Surrogate-model predictions

| compound | functional | remark | work per unit area to separate the interface into two free surfaces [J/m²] |
|---|---|---|---|
| yttrium dodecaboride (110) deposited on PbTi$_{3}$O$_{7}$(100) | ML-predicted r2SCAN+rVV10 | this method failed a lab check: work of separation | 1.2 |
| pentamolybdenum trisilicide (110) deposited on nickel monosilicide (001) | ML-predicted r2SCAN+rVV10 | - | 3.7 |